Predictions of a model fitted to DFT for possibly hypothetical materials (not first-principles results):

ML-DFT (r2SCAN) predicts that Mn6IrAl intermetallic [Pm-3, cubic] has a bare intraband plasma frequency ħω_p of 2.57 eV.